Ni2SbTe [R3m]
functional: ML-r2SCAN+rVV10
modulus of rigidity (G): 32.6 GPa